# Properties predicted by machine learning

Task: estimate the ML-r2SCANh result for YMgTiS4 (Imma).
Answer: estimated band-gap energy 1.25 eV

Q: What does ML-r2SCAN+rVV10 give for PdAs2Se2 (P4/mcc)?
A: The estimated band-gap energy is 0.00 eV.

Task: estimate the ML-r²SCAN result for NaAgHSiB3O8 (P2_1/c).
Answer: estimated band-gap energy 3.42 eV

Task: estimate the ML-r²SCAN result for Ca2Nb3BiO12 (P-1).
Answer: estimated band-gap energy 2.33 eV

Q: What does ML-r²SCAN give for NaZnInSeS2 (R3m)?
A: The estimated band-gap energy is 1.59 eV.

Task: estimate the ML-r2SCAN+U result for MnSnCr2O8 (Cmmm).
Answer: estimated band-gap energy 0.00 eV

Task: estimate the ML-r²SCAN result for Y3In3Al2O12 (Ia-3d).
Answer: estimated band-gap energy 3.44 eV

Task: estimate the ML-r2SCAN+rVV10 result for Y4ScTe3 (Cmmm).
Answer: estimated band-gap energy 0.00 eV

Task: estimate the ML-r²SCAN result for CoNi2Cd3 (Fd-3m).
Answer: estimated band-gap energy 0.00 eV

Q: What does ML-r²SCAN give for K7NaCr7Ge8S23 (Cmcm)?
A: The estimated band-gap energy is 1.01 eV.

Q: What does ML-GGA-PBEsol give for V4O5 (P4_2/nmc)?
A: The estimated band-gap energy is 0.00 eV.

Q: What does ML-r²SCAN give for Y3Zn3Al2 (Cmcm)?
A: The estimated band-gap energy is 0.00 eV.

Task: estimate the ML-r²SCAN result for InPt9Al2 (Pmmn).
Answer: estimated band-gap energy 0.00 eV

Task: estimate the ML-r2SCAN+rVV10 result for Ac2PtSe4 (P4_2/n).
Answer: estimated band-gap energy 1.02 eV

Q: What does ML-r2SCAN+U give for Ac2TiFe3SiO10 (P2/c)?
A: The estimated band-gap energy is 1.99 eV.

Q: What does ML-r²SCAN give for Zr3Ti2Mn3 (I4/mmm)?
A: The estimated band-gap energy is 0.00 eV.